Surrogate-model predictions

## Ti2N(111) [P4_2/mnm] on a NaInSe2(10-14) [R-3m] substrate
ML-r2SCAN+rVV10 results
remark: this method failed a lab check: work of separation
W_sep: 2.13 J/m²

## Ti5Si3(10-10) [P6_3/mcm] on a TiB2(10-12) [P6/mmm] substrate
ML-r2SCAN+rVV10 results
W_sep: 4.31 J/m²

## Fm-3m LaBi(100) on C2/m CuNbO3(110)
ML-r2SCAN+rVV10 results
remark: this method failed a lab check: work of separation
W_sep: 1.23 J/m²

## CuI(11-20) [P6_3mc] on a CuGaSe2(101) [I-42d] substrate
ML-r2SCAN+rVV10 results
W_sep: 0.36 J/m²

## P63/mcm Zr5Ge3(10-10) on Pnma SrZrO3(001)
ML-r2SCAN+rVV10 results
remark: this method failed a lab check: work of separation
W_sep: 2.44 J/m²

## I4/mcm CuAl2(110) on I4/mmm NbPd3(112)
ML-r2SCAN+rVV10 results
W_sep: 3.72 J/m²

## Y2C(0001) [R-3m] on a HfGe2(001) [Cmcm] substrate
ML-r2SCAN+rVV10 results
W_sep: 2.44 J/m²

## MnPd(110) [P4/mmm] on a Ga(001) [Cmce] substrate
ML-r2SCAN+rVV10 results
W_sep: 2.65 J/m²

## Nb(110)–Pd2Si(0001) interface
ML-r2SCAN+rVV10 results
remark: this method has passed no lab check, and failed one on pairs that react
W_sep: 3.76 J/m²

## TiC(100) [Fm-3m] on a Sr3Ti2O7(001) [I4/mmm] substrate
ML-r2SCAN+rVV10 results
remark: this method failed a lab check: work of separation
W_sep: 0.78 J/m²

## Fm-3m NiSi2(111) on Fm-3m PbS(111)
ML-r2SCAN+rVV10 results
remark: this method failed a lab check: work of separation
W_sep: 0.51 J/m²

## P63/mcm Hf5Ge3(10-10) on Fddd BaAu2P4(001)
ML-r2SCAN+rVV10 results
remark: this method failed a lab check: work of separation
W_sep: 3.45 J/m²

## Nb3B2(110) [P4/mbm] on a LaGaO3(001) [Pnma] substrate
ML-r2SCAN+rVV10 results
remark: this method failed a lab check: work of separation
W_sep: 2.84 J/m²

## MgB2(10-11) [P6/mmm] on a Sc2O2S(0001) [P6_3/mmc] substrate
ML-r2SCAN+rVV10 results
remark: this method failed a lab check: work of separation
W_sep: 0.92 J/m²

## P63/mmc MoSe2(0001) on P-4m2 Si3Ge(110) [diamond structure (100)]
ML-r2SCAN+rVV10 results
W_sep: 0.35 J/m²

## MgF2(110) [P4_2/mnm] on a CaO2H2(0001) [P-3m1] substrate
ML-r2SCAN+rVV10 results
W_sep: 0.34 J/m²

## Ru2B3(10-10) [P6_3/mmc] on a CdSnAs2(100) [I-42d] substrate
ML-r2SCAN+rVV10 results
remark: this method failed a lab check: work of separation
W_sep: 1.79 J/m²

## R-3m RbDyS2(11-20) on I4/mmm Bi2O2Se(101)
ML-r2SCAN+rVV10 results
W_sep: 0.82 J/m²

## Pnma PbBr2(001) on Cmcm BaZnOS(011)
ML-r2SCAN+rVV10 results
W_sep: 0.48 J/m²

## Al3Sc(111) on Bi2O3(010) (bismite structure)
ML-r2SCAN+rVV10 results
remark: this method failed a lab check: a work of adhesion's change between two substrates
W_sep: 1.2 J/m²

## Os(0001)–YAlO3(010) interface
ML-r2SCAN+rVV10 results
remark: this method failed a lab check: a work of adhesion's change between two substrates
W_sep: 2.16 J/m²

## C2/m Ni3Sn4(001) on F-43m AlP(100)
ML-r2SCAN+rVV10 results
remark: this method failed a lab check: work of separation
W_sep: 1.39 J/m²

## TaAs2(20-1) [C2/m] on a HfRu(111) [Pm-3m] substrate
ML-r2SCAN+rVV10 results
W_sep: 3.46 J/m²

## Sr2SnS4(100) [Ama2] on a LiB3O5(100) [Pna2_1] substrate
ML-r2SCAN+rVV10 results
W_sep: 0.69 J/m²

## Fe(110)–BaO(110) interface
ML-r2SCAN+rVV10 results
remark: this method failed a lab check: a work of adhesion's change between two substrates
W_sep: 1.27 J/m²

## ZrTe(10-11) [P-6m2] on an Au2O3(010) [Fdd2] substrate
ML-r2SCAN+rVV10 results
remark: this method failed a lab check: work of separation
W_sep: 6.63 J/m²

## MgTe(10-10) [P6_3mc] on a Na2Te(111) [Fm-3m] substrate
ML-r2SCAN+rVV10 results
W_sep: 0.39 J/m²

## Pnma CaSnO3(010) on Pm-3m KNiF3(100)
ML-r2SCAN+rVV10 results
W_sep: 2.15 J/m²

## Fm-3m Au(111) on Pnma PbBr2(100)
ML-r2SCAN+rVV10 results
remark: this method failed a lab check: work of separation
W_sep: 0.36 J/m²

## Au(111) [Fm-3m] on a Cu2CdGeSe4(103) [I-42m] substrate
ML-r2SCAN+rVV10 results
remark: this method failed a lab check: work of separation
W_sep: 0.98 J/m²

## Y2C3(100) [I-43d] on a BaNb4O6(001) [P4/mmm] substrate
ML-r2SCAN+rVV10 results
W_sep: 1.96 J/m²

## Pt3Sn(111)–MgSiN2(100) interface
ML-r2SCAN+rVV10 results
remark: this method failed its lab check
W_sep: 2.17 J/m²